Estimates, from a fitted model

Columns: ML-estimated Debye temperature θ_D [K]; ML-estimated thermal conductivity [W/(m K)]
Cs3Cd2Br7: 130, 0.447
SmFeGe3 (Pbcm): 309, 9.7
H6I2O3Zn: 194, 1.07
Pb0.24Bi0.76: 103, 8.4
CeGe3Pt: 254, 13.8
MnSb4S8: 213, 1.17
Ta3Tc4Ti3Zr5: 277, 15.1
Fe9Ni2Sr: 352, 16.8